Q: What does ML-r2SCAN+rVV10 give for glassy Nb–Al–O (20.4 at.% Nb, 11.5 at.% Al and 68.2 at.% O) (remark: a learned potential made the glass)?
A: The mass density is 4.04 g/cm^3.

Task: estimate the ML-r2SCAN+rVV10 result for amorphous Ba60Sc40 oxide (remark: a learned potential made the glass).
Answer: mass density 4.91 g/cm^3